Estimates, from a fitted model

ML-estimated compression modulus [gigapascals]
AgAs₂Ta = 109
R3̄ GePbSe₃ = 27.6
MnB2O4 = 193
CuO₂Zn = 125
BaCo₂S₄ = 49.6
La₃O₇Ta = 124
I4/mmm TaNb4Se2 = 122
Al₂Cd₅K₄O₁₀ = 76
Ge₃O₈Sr₂ = 134
RbCaCl3 = 23.7
Al₂Ba₂CaO₆ = 104
Sr0.2LiBa0.8F3 = 72
CFO₃Y = 109
MgS₄W = 39.5
CaF₇LiZn₂ = 70
Ce4Pt8Ni7 = 157